Estimates for ideal, clean interfaces

compound	theory	remark	ideal work of separation [J/m²]
CuAu(101) on MgTiO3(10−14) (ilmenite structure)	ML-r2SCAN+rVV10	this method failed a lab check: a work of adhesion's change between two substrates	0.8
P4/nmm HfSiS(001) on a Fm-3m KI(100) substrate	ML-r2SCAN+rVV10	this method failed a lab check: work of separation	0.3
R-3c Al6Ge5(10-11) on C2/c Nb2O5(100)	ML-r2SCAN+rVV10	-	1.4
Pm-3n V₃Si(100) on a R-3m KLaTe₂(10-14) substrate	ML-r2SCAN+rVV10	this method failed a lab check: work of separation	1.6
Fm-3m HfB12(110) on P-4m2 InGaAs2(100) [zincblende (110)]	ML-r2SCAN+rVV10	this method failed a lab check: work of separation	2.1
Cmcm HfGe₂(021) on a Pm-3m ThRh₃(110) substrate	ML-r2SCAN+rVV10	-	4.2
R-3m Y₂C(10-14) on a Fm-3m BaF₂(110) substrate	ML-r2SCAN+rVV10	this method failed a lab check: work of separation	0.7
P-3m1 ZrTe₂(0001) on a R-3m Tl₂O(0001) substrate	ML-r2SCAN+rVV10	this method failed a lab check: work of separation	0.3
Fd-3m LaRh₂(100) on a P6₃/mmc TlInS₂(10-10) substrate	ML-r2SCAN+rVV10	this method failed a lab check: work of separation	1.6
R32 Ni₃S₂(01-12) on a Fd-3m LaRh₂(100) substrate	ML-r2SCAN+rVV10	-	3
Pnnm CrB₄(100) on a Pmmn Cu₃Ge(001) substrate	ML-r2SCAN+rVV10	-	3.5
Pnma PtSi(100) on a P4/mmm CuAu(101) substrate	ML-r2SCAN+rVV10	-	2.6